Machine-learning estimates, not calculations

{"compound": "cubic LaCd(110)/L10 NbIr(101) interface", "method": "estimated r2SCAN+rVV10", "work of separation W_sep [J/m^2]": 2.8}
{"compound": "rhombohedral PdCoO₂(01-12)/trigonal MgO₂H₂(0001) interface", "method": "estimated r2SCAN+rVV10", "remark": "this method failed a lab check: work of separation", "work of separation W_sep [J/m^2]": 0.5}
{"compound": "Cu(111)/rock salt-type VN(001)", "method": "estimated r2SCAN+rVV10", "remark": "this method has passed no lab check, and failed one on pairs that react", "work of separation W_sep [J/m^2]": 1.8}
{"compound": "Fm-3m NdSe(100) on Fm-3m Cu(110)", "method": "estimated r2SCAN+rVV10", "work of separation W_sep [J/m^2]": 1.7}
{"compound": "α-V₂C(010)/orthorhombic CaTi₂O₄(001) interface", "method": "estimated r2SCAN+rVV10", "work of separation W_sep [J/m^2]": 3.5}
{"compound": "Ru(0001)/aluminium diboride-type YB₂(10−11)", "method": "estimated r2SCAN+rVV10", "remark": "this method has passed no lab check, and failed one on pairs that react", "work of separation W_sep [J/m^2]": 3.9}
{"compound": "fcc Ag(111)/hexagonal CdS(0001)B interface", "method": "estimated r2SCAN+rVV10", "remark": "this method failed a lab check: work of separation", "work of separation W_sep [J/m^2]": 1.1}
{"compound": "cubic Sr₃SnO(100)/cubic MgTe₂(100) interface", "method": "estimated r2SCAN+rVV10", "remark": "this method failed a lab check: work of separation", "work of separation W_sep [J/m^2]": 2}